Estimates for ideal, clean interfaces

With ML-estimated r2SCAN+rVV10, we obtain for Pt3Sn(111) on a TaN-terminated TaN(0001) (ε-TaN structure) substrate (remark: this method has passed no lab check, and failed one on pairs that react) a work of separation of 2.31 J/m².

Calculations on Fm-3m Co(111) on P-3m1 NiTe2(0001) with ML-estimated r2SCAN+rVV10 yield a work of separation of 2.06 J/m².

With ML-estimated r2SCAN+rVV10, we obtain for Ni(111) on a V2C(111) (ζ-Fe2N type) substrate (remark: this method has passed no lab check, and failed one on pairs that react) a work of separation of 3.93 J/m².

With ML-estimated r2SCAN+rVV10, we obtain for Cmcm HfGe2(010) on Pm-3m ScAl3(100) a work of separation of 2.48 J/m².

With ML-estimated r2SCAN+rVV10, we obtain for Pnma TiSi(001) on Pm-3m ZrRu(110) a work of separation of 3.44 J/m².

Calculations on P63/mmc Pt2Si3(0001) on Pm-3m Pd3Sn(100) with ML-estimated r2SCAN+rVV10 yield a work of separation of 3.56 J/m².

Calculations on Zr2Ni(211) (I4/mcm) on P(010) (Cmce) with ML-estimated r2SCAN+rVV10 (remark: this method failed a lab check: work of separation) yield a work of separation of 3.08 J/m².

With ML-estimated r2SCAN+rVV10, we obtain for NiGe(101) (Pnma) on AlAs(111)A (F-43m) (remark: this method failed a lab check: work of separation) a work of separation of 1.6 J/m².

Calculations on Ta(111) (Im-3m) on BaI2(001) (Pnma) with ML-estimated r2SCAN+rVV10 (remark: this method failed a lab check: work of separation) yield a work of separation of 0.89 J/m².

Calculations on Cu(001) on a SnO2(100) (rutile type) substrate with ML-estimated r2SCAN+rVV10 (remark: this method failed a lab check: a work of adhesion's change between two substrates) yield a work of separation of 1.41 J/m².

Calculations on MgB2(10-11) (P6/mmm) on Mn2Au(001) (I4/mmm) with ML-estimated r2SCAN+rVV10 yield a work of separation of 2.97 J/m².

With ML-estimated r2SCAN+rVV10, we obtain for CaMg2As2(0001) (P-3m1) on GeO2(101) (P4_2/mnm) a work of separation of 1.05 J/m².

With ML-estimated r2SCAN+rVV10, we obtain for Pb3O4(110) (Pbam) on SrIn2P2(0001) (P6_3/mmc) a work of separation of 1.28 J/m².

With ML-estimated r2SCAN+rVV10, we obtain for SiO2(101) (I-42d) on FeSe2(001) (Pnnm) a work of separation of 1.42 J/m².

With ML-estimated r2SCAN+rVV10, we obtain for PdCoO2(01-15) (R-3m) on GeS(100) (Pnma) (remark: this method failed a lab check: work of separation) a work of separation of 1.74 J/m².

With ML-estimated r2SCAN+rVV10, we obtain for YSe(100) (Fm-3m) on VFeSb(100) (F-43m) (remark: this method failed a lab check: work of separation) a work of separation of 2.2 J/m².